Learned estimates of DFT results for real and hypothetical materials (not first-principles results).

| formula | symmetry | method | result |
|---|---|---|---|
| Ni4Pt4Cu5 | I4/m | ML-r2SCAN | estimated bandgap energy 0.00 eV |
| orthorhombic SrCa₂Zn₃Os₆O₁₈ | Cmmm, No. 65 | ML-r2SCAN | bulk elastic modulus 196 GPa |